Surrogate-model predictions

* PtGe2(010) (Pnnm) on top of Gd2BiO2(103) (I4/mmm): ML-estimated r2SCAN+rVV10 work per unit area to separate the interface into two free surfaces 1.19 J m⁻²
* MgPd(111) (Pm-3m) on top of LaTe(100) (Fm-3m): ML-estimated r2SCAN+rVV10 work per unit area to separate the interface into two free surfaces 1.73 J m⁻²